Approximate values from a learned model for possibly hypothetical materials (not simulated directly):

Rh9Ni8Cu3Ga4 in P-4 was studied in ML-r2SCAN, quasi-harmonic to first order, where its direction-averaged linear expansion coefficient α_L(300 K) computed with the r2SCAN functional equals 11.0 10⁻⁶/K.
NpAuN(1 0 3) surface in P4/nmm was studied in ML-r²SCAN, where its surface energy σ equals 0.95 J m⁻².
Hf–W–Ti–O glass (19 at.% Hf, 8 at.% W, 3.7 at.% Ti and 69.3 at.% O) was studied in ML-r2SCAN+rVV10 (remark: a learned potential made the glass), where its formation energy equals -3.19 eV per atom.
H-terminated diamond(001) with a MgIr2 overlayer was studied in ML-r2SCAN with HSE06 band edges (remark: this method failed a lab check), where its electron Schottky barrier equals 4.31 eV.
Within ML-r2SCAN+rVV10, Pt3Pd8CuBa8 in R-3m is found to have a Drude plasma energy ħΩ_p of 1.92 eV.
SiB4.571C5.429N3.286 glass (mass density 2.987 g cm⁻³) was studied in ML-r2SCAN+rVV10 (remark: a learned potential made the glass), where its formation energy equals -0.07 eV per atom.
The (001) surface of Ac2O2Te in I4/mmm (from the bulk band edges) was studied in ML-r²SCAN, where its ionisation energy equals 6.05 eV.
TaScCa2N4 in P2/m was studied in ML-r²SCAN, where its ΔE_f equals -1.64 eV per atom.
Within ML-r2SCAN+rVV10 with HSE06 band edges, NdPO4(001) on top of SrSiO3(10-1) (remark: 4f levels left out) is found to have a VBO (NdPO4 relative to SrSiO3) of -0.08 eV.
Within ML-r2SCAN+rVV10, GeTeSe glass (atomic ratio Ge:Te:Se = 7:21:72) (remark: a learned potential made the glass) is found to have a formation energy of 0.04 eV per atom.
the junction between In0.75Al0.125Ga0.125P and In0.375Al0.25Ga0.375As, strained to GaAs (001) was studied in ML-HSE06 + SOC (remark: this method failed a lab check), where its VBO (In0.75Al0.125Ga0.125P relative to In0.375Al0.25Ga0.375As) equals -0.46 eV.
H-terminated diamond(001) with a Ni2In3 overlayer was studied in ML-r2SCAN with HSE06 band edges (remark: this method failed a lab check), where its electron Schottky barrier equals 4.91 eV.
Within ML-HSE, Ca2Ba2As2O in I4/mmm is found to have an estimated band gap E_g of 1.23 eV.
Within ML-r²SCAN, Ti–Si–O glass (28 at.% Ti, 5.3 at.% Si and 66.7 at.% O) (remark: a learned potential made the glass) is found to have an ε_s of 22.6.
C17H15BF2N2O2 in P-1 was studied in ML-r2SCAN+rVV10, where its shear modulus μ equals 6.1 GPa.
Within ML-r2SCAN+rVV10, CdMg2Cs3As3 in C2/m is found to have an estimated band gap E_g of 1.27 eV.
a Li(100)/AgTcO4(001) stack was studied in ML-r2SCAN+rVV10 (remark: this method failed a lab check), where its ideal work of separation equals 3.70 J m⁻².
Al2Ru2Ni4Sc3 in Immm was studied in ML-r2SCAN, quasi-harmonic to first order, where its direction-averaged linear expansion coefficient α_L(300 K) computed with the r2SCAN functional equals 9.7 10⁻⁶/K.
CdTe(110) with an AuIn2 overlayer was studied in ML-r2SCAN with HSE06 band edges (remark: this method failed a lab check), where its electron Schottky barrier equals 0.25 eV.
Within ML-r2SCAN+rVV10, P-6m2 InSe(0001) on F-43m TaRuSb(110), fit 2 (remark: this method failed a lab check) is found to have an ideal work of separation of 0.88 J m⁻².
K2Se3 (potassium triselenide) in Fdd2 was studied in ML-TASK, where its estimated band gap E_g equals 1.51 eV.
BaTi2O5 (barium dititanate) in C2/c was studied in ML-r²SCAN, where its high-frequency relative permittivity equals 4.93.
Within ML-DD-RSH-CAM, As vacancy in MgAl2In2TeAs4 in R3m (remark: further charges may be stable) is found to have a (1+/0) CTL above the VBM of 0.71 eV.
Ia-3 Y2O3(110) on Fm-3m Rb2PtCl6(110) was studied in ML-r2SCAN+rVV10 (remark: this method failed a lab check), where its ideal work of separation equals 0.41 J m⁻².